| formula | space group | theory | remark | result |
|---|---|---|---|---|
| Am6YO12 | R-3, no. 148 | ML-r2SCAN | - | resistivity–mean free path product along the best axis 58.1 ×10⁻¹⁶ Ω m² |
| Ta2Na16ON8 | R-3, no. 148 | ML-r2SCAN | - | ω_max 757 cm-1 |
| amorphous 44.3In2O3·29.6Ga2O3·26.1SiO2 | - | ML-r²SCAN with HSE06's shift | a learned potential made the glass; this method failed a lab check | index of refraction at 633 nm 1.932 |
| Ru7Co7Fe6 | C2/m, no. 12 | ML-r2SCAN | - | average volume per atom 12.3 Å³/atom |